Neural-network predictions for real and hypothetical materials (not simulated directly):

Crystal, Functional, Remark, Unrelaxed W_sep [J/m²]
a-SiO2–VRh interface, ML-r2SCAN, a learned potential made the glass, 1.30
"a-Al2O3–crystalline Hf3VC4 interface, with 2 O/nm² at the interface", ML-r2SCAN, a learned potential made the glass, 3.07
MnW on amorphous HfSiO4, ML-r2SCAN, a learned potential made the glass, 1.88
a-HfSiO4–crystalline Hf3AlN4 interface, ML-r2SCAN, a learned potential made the glass, 1.30